formula  symmetry  case  functional  result
gadolinium gold oxide (Gd3AuO6)  #10  -  ML-r2SCAN  DFT+SOC formation energy -2.96 eV per atom
sodium iridium fluoride (Na2IrF6)  #10  -  ML-r2SCAN  DFT+SOC formation energy -2.35 eV per atom
Fe5CoNi6 intermetallic  #71  -  ML-r2SCAN  lowest Drude plasma frequency 6.28 eV
CdGaMoO4  R3m  at 300 K  ML-r²SCAN+U  κ_ph ∥ c 9.7 W/mK
aluminum indium tin sulfide (Al3In3Sn4S14)  #1  -  ML-r2SCAN  B/G 1.66
Zr7La3Ge3N16  #1  -  ML-r2SCAN  average phonon frequency 351 cm⁻¹
americium bismuth oxide (Am6BiO12)  #148  -  ML-r2SCAN  average phonon frequency 260 cm⁻¹
yttrium zinc palladium germanide (Y2ZnPd4Ge3)  #115  -  ML-r2SCAN  lowest plasmon frequency 14.3 eV
SbBiS3  #11  -  ML-r²SCAN+rVV10  stiffness matrix element C33 35 GPa
Nb2Zn3InNi12 intermetallic  #10  -  ML-r2SCAN  wavelength of the reflectance dip 497 nm
RuRbH2F8  #12  -  ML-r²SCAN+rVV10  separation between the lowest conduction band and the next one of the same spin 0.06 eV
silver palladium sulfide (Ag2Pd3S6)  #146  -  ML-r2SCAN  atomic volume 19.4 Å³ per atom